Estimates for ideal, clean interfaces

TaP(001) (I4₁md) on a HfB₁₂(100) (Fm-3m) substrate | ML-estimated r2SCAN+rVV10 | W_sep 5.2 J m⁻²
DyH₂(111) (Fm-3m) on a Sc₃InN(100) (Pm-3m) substrate | ML-estimated r2SCAN+rVV10 | W_sep 1.7 J m⁻²